Properties predicted by machine learning for known or invented materials

With ML-r²SCAN+rVV10, we obtain for Na3CoSe2 [R-3c] a hole effective mass mh* of 6.3 m_e.
Calculations on Ni(SeO3)2 [P21/c] with ML-r²SCAN+U yield a hole effective mass mh* of 2.85 m_e.
With ML-DFT-r2SCAN, we obtain for monoclinic Ca6Sb2SO7 [#13] a hole effective mass mh* of 0.56 m_e.
With ML-DFT-r2SCAN, we obtain for tetragonal CdBeSe2 [#122] a hole effective mass mh* of 0.73 m_e.